Surrogate-model predictions

ML-predicted HSE run on monoclinic hafnium dioxide, indium–vacancy complex (InHf–VHf) (remark: shallow levels aren't counted) finished: (-1/-3) transition level above the valence band = 2.12 eV
ML-estimated HSE run on h-boron nitride, silicon–tin complex (SiB–SnB) finished: binding energy (positive if bound) for Fermi level at the valence band maximum = -0.82 eV
surrogate HSE run on theta-aluminium oxide, oxygen–sulfur complex (OAl–SO) (remark: shallow levels aren't counted) finished: (-1/-2) double acceptor level below the conduction band = 1.65 eV
surrogate HSE run on wurtzite gallium(III) nitride (P6_3mc), oxygen–yttrium complex (ON–YGa) finished: binding energy (positive if bound) for O_N• + Y_Ga× → (O_N-Y_Ga)• = 0.45 eV
ML-predicted HSE run on diamond cubic silicon (Fd-3m), substitutional indium adjacent to a vanadium interstitial defect (remark: shallow levels aren't counted) finished: (+1/0) donor level above the valence band = 0.85 eV
ML-HSE run on cubic indium(III) phosphide (F-43m), boron–selenium complex (BIn–SeP) finished: binding energy (positive if bound) for Fermi level at the conduction band minimum = 0 eV
ML-estimated HSE run on monoclinic ZrO2 (P21/c), In on Zr's site next to Sb on Zr's site finished: binding energy (positive if bound) for In_Zr• + Sb_Zr• → (In_Zr-Sb_Zr)•• = 0.02 eV
surrogate HSE run on alpha-quartz SiO2 (P3221), B on Si's site next to interstitial O (remark: shallow levels aren't counted) finished: (+1/0) donor level above the valence band = 1.23 eV